Rough figures, taken from calculations and perturbed at random

| compound | symmetry | system | theory | remark | result |
|---|---|---|---|---|---|
| monoclinic hafnium dioxide | - | Ti replacing Hf paired with Y replacing Hf | approximate HSE06 | - | binding energy (positive if they attract) (Ti_Hf(0) + Y_Hf(-1) → Ti_Hf–Y_Hf(-1)) 0.05 eV |
| cubic diamond (carbon) | - | substitutional B dopant paired with a substitutional S dopant | approximate HSE06 | - | binding energy (positive if they attract) (B_C(-1) + S_C(+1) → B_C–S_C(0)) 1.84 eV |
| beta-trisilicon tetranitride | - | N monovacancy paired with interstitial H | approximate HSE06 | the host may rearrange around v_N–H_i(0) | transition level below conduction band (0/-2) 1.98 eV |
| HfZrO$_4$ (hafnium zirconate) | Pc | La replacing Zr paired with Sr replacing Hf, ordered arrangement of the alloy atoms | approximate HSE06 | - | binding energy (positive if they attract) (La_Zr(-1) + Sr_Hf(-2) → La_Zr–Sr_Hf(-3)) -0.34 eV |
| rutile germanium oxide | - | diffusion of interstitial Pd, net charge 0 | approximate r2SCAN | - | migration barrier (along [0 0 1]) 0.21 eV |
| Si (elemental silicon) | - | substitutional Sb dopant paired with a single vacancy | approximate HSE06 | the host may rearrange around v_Si(-2) | binding energy (positive if they attract) (Sb_Si(+1) + v_Si(-2) → Sb_Si–v_Si(-1)) 1.24 eV |
| GaN (gallium mononitride) | - | Ca replacing Ga paired with F replacing N | approximate HSE06 | - | binding energy (positive if they attract) (between neutral defects) 3.32 eV |
| cubic boron monoarsenide | - | Be replacing B paired with interstitial H | approximate HSE06 | - | transition level below conduction band (0/-2) 0.52 eV |
| α-quartz SiO2 | P3221 | F on O's site next to N on O's site | approximate HSE06 | F_O–N_O(+1) has rearranged away from the named sites; F_O–N_O(0) has rearranged away from the named sites | transition level below conduction band (+1/0) 6.82 eV |
| InGaZnO$_4$ (indium gallium zinc oxide) | P2/m | Si replacing Ga paired with interstitial F, ordered arrangement of the alloy atoms | approximate HSE06 | Si_Ga–F_i can rearrange into a lower defect; F_i can rearrange into a lower defect | binding energy (positive if they attract) (Si_Ga(+1) + F_i(0) → Si_Ga–F_i(+1)) 0.21 eV |
| θ-aluminium oxide | - | diffusion of interstitial Sn, net charge 0 | approximate HSE06 | - | migration barrier (along [0 1 0]) 0.5 eV |
| A-type lanthanum(III) oxide | - | Y replacing La paired with a La monovacancy | approximate HSE06 | a level of Y_La(-1) may be missing | binding energy (positive if they attract) (Fermi level at the conduction band's bottom) -0.37 eV |
| cubic indium sesquioxide | - | interstitial H paired with an O self-interstitial | approximate HSE06 | - | binding energy (positive if they attract) (Fermi level at the host's own trapped hole's level) -0.83 eV |
| cubic Y2O3 | Ia-3 | Si on Y's site next to Zr on Y's site | approximate HSE06 | - | transition level above valence band (+2/0) 4.78 eV |
| AlN (aluminium nitride) | - | Ge replacing Al paired with Ti replacing Al | approximate HSE06 | - | binding energy (positive if they attract) (Ge_Al(-1) + Ti_Al(0) → Ge_Al–Ti_Al(-1)) 0.83 eV |
| GaAs (gallium monoarsenide) | - | diffusion of interstitial Hf, singly positive, unpaired electrons: 3 | approximate r2SCAN | The search reached its limit of time before it had tried every likely hop, so a lower path is likelier than usual; If the spin changes on the way, to 1 unpaired electrons, the barrier in r2SCAN could be as low as 0.88 eV | migration barrier (in all three dimensions) 1.51 eV |